| formula | theory | remark | result |
|---|---|---|---|
| GaSiSb glass (atomic ratio Ga:Si:Sb = 9:23:68) | ML-HSE06 hybrid DFT | a learned potential made the glass | estimated energy gap excluding band tails 1.39 eV |
| Ge–Sc–O–N glass (31.3 at.% Ge, 6.9 at.% Sc, 39.6 at.% O and 22.3 at.% N) | ML-r2SCAN meta-GGA | a learned potential made the glass | estimated band gap (tail states included) 2.74 eV |
| amorphous Y52Sb48 oxynitride with 26% N | ML-r2SCAN meta-GGA | a learned potential made the glass | estimated band gap (tail states included) 2.48 eV |
| SiAsSbSe glass (atomic ratio Si:As:Sb:Se = 8:37:32:23) | ML-r2SCAN+D3 | a learned potential made the glass | estimated energy gap excluding band tails 1.21 eV |